Output of a DFT surrogate (not first-principles results).

interface of InAs with In₀.₃₇₅Al₀.₁₈₇₅Ga₀.₄₃₇₅Sb, (001) orientation, at the in-plane lattice constant of InAs | ML-HSE06 + spin-orbit coupling (remark: this method failed a lab check) | valence band lineup (InAs measured from In₀.₃₇₅Al₀.₁₈₇₅Ga₀.₄₃₇₅Sb) -0.68 eV
LiLaGeO4 (P4/nmm) | ML-r2SCAN (remark: without LO-TO splitting) | highest phonon wavenumber at q = 0 (without LO–TO splitting) 795 cm⁻¹
amorphous Al₁₅.₅Si₁₃.₆Hf₈.₇O₅₁N₁₁.₂ | ML-r2SCAN+rVV10 (remark: a learned potential made the glass) | Young modulus 135 GPa
YB2 on GaSb(110) | ML-r2SCAN | energy per unit interface area 0.61 J/m2
amorphous silicon aluminum boron oxide (Si₀.₆₁Al₀.₃₆B₀.₀₃O₁.₈₀₅) | ML-r2SCAN (remark: a learned potential made the glass) | ε(0) 4.85
amorphous Nb₂Zr₂O₉/InAlAs₂ interface | ML-r2SCAN with hybrid band edges (remark: a learned potential made the glass; this method failed a lab check) | conduction band offset (CBO, barrier for electrons) 0.65 eV
orthorhombic Ba₂(PO₄)I (#61), P monovacancy (VP), at the defect's most favorable μ limit | ML-r2SCAN with HSE06 band edges (remark: further charges may be stable) | defect formation energy E^f for a mid-gap Fermi level 4.83 eV
tetragonal BaAcCrO₄ (#107) | ML-r2SCAN+U | mh* 5.2 m_0
amorphous B₄₂.₉O₄₂.₉N₁₄.₃ | ML-r2SCAN+rVV10 (remark: a learned potential made the glass) | density 2.05 g/cm^3
orthorhombic Zr₂TiO₆ (010) (#31) | ML-r2SCAN+U | ionization potential 7.77 eV
NiAl(110) deposited on rock salt-type NbC(001) | ML-r2SCAN+rVV10 (remark: this method failed a lab check) | work of separation W_sep 2.18 J/m2
rhombohedral Nb₂BSe₂ (#166) | ML-r2SCAN+rVV10 | shear modulus 42.4 GPa